Estimated by a model fitted to DFT

formula	method	remark	work of separation [J m-2]
orthorhombic Ir3Si4(100)/orthorhombic BaPdS2(110) stack	estimated r2SCAN+rVV10	this method failed a lab check: work of separation	1.16